Formula	Symmetry	System	Method	Remark	Result
P-3m1 NiTe2(0001) on Pnma Co2Si(101)	-	-	ML-r²SCAN+rVV10	this method failed a lab check	work of separation 2.17 J/m²
a-Si49Se41S10	-	-	ML-r²SCAN with HSE06's shift	a learned potential made the glass; this method failed a lab check	predicted Tauc gap 2.06 eV
C1 F1 K1 Mn1 O3	P-6c2	-	ML-r²SCAN+U	-	formation energy -2.19 eV/atom
I4/mmm TiH2(112) on I4/mmm Cs2HgO2(001)	-	-	ML-r²SCAN+rVV10 with HSE06 band edges	this method failed a lab check	electron barrier 1.24 eV
Sn1 Sr3 Te4	P4/mmm	strontium–tin anti-site defect pair, charge: 0	ML-r²SCAN+rVV10	-	energy to exchange two nearby atoms -0.13 eV
Bi3 Br4 La1 O4	P4mm	-	ML-r²SCAN+rVV10	-	predicted band gap 2.26 eV
Ir(111)–1L ZrNCl interface	-	-	ML-r²SCAN+rVV10 with HSE06 band edges	this method failed a lab check	electron barrier 0.53 eV
face-centered cubic Pd	-	dilute In dopant	ML-r2SCAN	-	heat of solution from its element -2.00 eV